Machine-learning estimates, not calculations

| crystal | symmetry | system | functional | remark | result |
|---|---|---|---|---|---|
| CdTe | - | Au interstitial in the +3 charge state, zinc-blende | ML-predicted HSE06 | - | activation energy for migration 1.06 eV |
| anatase TiO2 | - | Be interstitial and a single Cr interstitial on neighbouring sites | ML-predicted HSE06 | - | binding energy (positive if they attract) (between neutral defects) 0.25 eV |
| BN | - | Cr in interstitial configuration carrying total charge +2, hexagonal | ML-r2SCAN | - | energy barrier for diffusion (excluding formation) 0.5 eV |
| HfO2 | Pca21 | Se_O-Y_Hf complex | estimated HSE06 | shallow levels aren't counted | transition level above valence band (-1/-2) 5.88 eV |